Properties predicted by machine learning (not simulated directly).

Crystal & Symmetry & Theory & Remark & Result \\
\hline
rhombohedral Ni$_3$VSe$_3$S & No. 160 & ML-r2SCAN meta-GGA & - & resistivity times mean free path along best axis 52.1 ×10⁻¹⁶ Ω m² \\
Zr10Sc5Zn3As9 & P31m & ML-r2SCAN meta-GGA & - & least unscreened plasma energy over polarisations 1.62 eV \\
Ba5Ir2Ag & I4/mcm & ML-r2SCAN meta-GGA & - & resistivity times mean free path along best axis 30.7 ×10⁻¹⁶ Ω m² \\
interface between Co(0001) and rock salt-structured TiC(001) & - & ML-r²SCAN+rVV10 & this method failed a lab check & contact angle 73 degrees \\
orthorhombic Ba$_2$GeNiN$_2$ & No. 47 & ML-r2SCAN meta-GGA & - & interband ε2 (1.5 eV) 5.70 \\
tetragonal Ir-Ag-Sn compound Ir$_2$AgSn & No. 123 & ML-r2SCAN meta-GGA & - & interband ε2 (2 eV) 17.6 \\
trigonal K$_3$Na(GeO$_3$)$_2$ & No. 164 & ML-r2SCAN meta-GGA & - & distance to the next valence band 0.011 eV \\
Mg2Nb3Ru2C3 & Pm-3m & ML-r2SCAN meta-GGA & - & lowest plasmon 17.9 eV \\
hexagonal Sc-Pt-Ga compound ScPt$_3$Ga$_2$ & No. 194 & ML-r2SCAN meta-GGA & probably metallic, and in good metals electrons carry most of the heat & minimum lattice thermal conductivity 0.769 W/(m K) \\
Ta3NbRu4Au8 & Pm & ML-r2SCAN meta-GGA & - & net moment 0.000 μB per atom \\
hexagonal SrGaPO & No. 186 & ML-r2SCAN meta-GGA & - & vibrational free energy (100 K) 43.5 meV/atom \\
hexagonal Ba$_3$Sr$_2$Sn$_5$N$_{10}$ (barium strontium tin nitride) & No. 194 & ML-r²SCAN + SOC & - & valence spin splitting 0.00 meV \\